Surrogate-model predictions

ML-predicted r2SCAN+rVV10 gives Zr5Si3(10-10) [P63/mcm]/CaP(10-10) [P-62m] (remark: this method failed a lab check: work of separation) a work of separation per unit area of 3.13 J m-2.
ML-predicted r2SCAN+rVV10 predicts that Ti3SiC2(0001) [P63/mmc]/K2PtS2(011) [Immm] (remark: this method failed a lab check: work of separation) has a work of separation per unit area of 2.23 J m-2.
ML-predicted r2SCAN+rVV10 predicts that Cmcm Nb2B3(010) on Cmcm InBr(010) (remark: this method failed a lab check: work of separation) has a work of separation per unit area of 1.35 J m-2.
ML-predicted r2SCAN+rVV10 predicts that CuAl2(101) [I4/mcm]/CaAg(111) [Cmcm] has a work of separation per unit area of 1.88 J m-2.
ML-predicted r2SCAN+rVV10 predicts that Ca(100) [Fm-3m]/LaZn5(10-10) [P6/mmm] has a work of separation per unit area of 1.88 J m-2.
ML-predicted r2SCAN+rVV10 predicts that Gd2BiO2(001) [I4/mmm]/Hf5Si3(10-10) [P63/mcm] has a work of separation per unit area of 2.84 J m-2.
ML-predicted r2SCAN+rVV10 predicts that P21/c Pt5Se4(001) on Pnma LaScO3(100) (remark: this method failed a lab check: work of separation) has a work of separation per unit area of 0.85 J m-2.
ML-predicted r2SCAN+rVV10 predicts that Zr(0001) [P63/mmc]/BaAgP(11-20) [P63/mmc] (remark: this method failed a lab check: work of separation) has a work of separation per unit area of 2.2 J m-2.
ML-predicted r2SCAN+rVV10 gives V3Ge(110) [Pm-3n]/Cd(0001) [P63/mmc] a work of separation per unit area of 2.48 J m-2.
ML-predicted r2SCAN+rVV10 predicts that P4/mcc TaTe4(100) on P4/mcc NbTe4(100) has a work of separation per unit area of 0.43 J m-2.
ML-predicted r2SCAN+rVV10 predicts that a Nb(110)/WSi-terminated W5Si3-structured W5Si3(110) stack (remark: this method has passed no lab check, and failed one on pairs that react) has an interface separation energy of 4.77 J m-2.
ML-predicted r2SCAN+rVV10 predicts that LaLuO3(001) [Pnma]/CdS(110) [F-43m] has a work of separation per unit area of 1.27 J m-2.
ML-predicted r2SCAN+rVV10 gives Hf2Ge(211) [I4/mcm]/Ni2B(110) [I4/mcm] a work of separation per unit area of 4.24 J m-2.
ML-predicted r2SCAN+rVV10 predicts that RuO2(100) [P42/mnm]/Si3Ge(112) [P-4m2] [diamond structure (110)] (remark: this method failed a lab check: work of separation) has a work of separation per unit area of 3.12 J m-2.
ML-predicted r2SCAN+rVV10 predicts that Ir4Si5(10-1) [P21/m]/Bi2Ru2O7(111) [Fd-3m] has a work of separation per unit area of 2.55 J m-2.
ML-predicted r2SCAN+rVV10 gives Pm-3m RuAl(100) on Fm-3m LaMg3(110) a work of separation per unit area of 4.13 J m-2.
ML-predicted r2SCAN+rVV10 gives I41/amd Sn(101) on R-3m Ti8C5(01-15) a work of separation per unit area of 2.74 J m-2.
ML-predicted r2SCAN+rVV10 predicts that Te(10-10) [P3121]/SnSe(010) [Cmcm] has a work of separation per unit area of 0.35 J m-2.
ML-predicted r2SCAN+rVV10 predicts that GdGaO3(100) [Pnma]/TlF(100) [Pbcm] has a work of separation per unit area of 0.53 J m-2.
ML-predicted r2SCAN+rVV10 predicts that Te3SeO8(001) [P-1]/HfO2(101) [P42/nmc] has a work of separation per unit area of 0.71 J m-2.
ML-predicted r2SCAN+rVV10 predicts that NiSb(0001) [P63/mmc]/Ho2O2Se(0001) [P-3m1] (remark: this method failed a lab check: work of separation) has a work of separation per unit area of 2.2 J m-2.
ML-predicted r2SCAN+rVV10 predicts that TaC(100) [Fm-3m]/ZnV2O6(001) [C2/m] (remark: this method failed a lab check: work of separation) has a work of separation per unit area of 1.76 J m-2.
ML-predicted r2SCAN+rVV10 gives La(110) [Fm-3m]/ZrH2(112) [I4/mmm] a work of separation per unit area of 2.11 J m-2.
ML-predicted r2SCAN+rVV10 predicts that GaSb(110) [F-43m]/CdSnAs2(110) [I-42d] has a work of separation per unit area of 1.38 J m-2.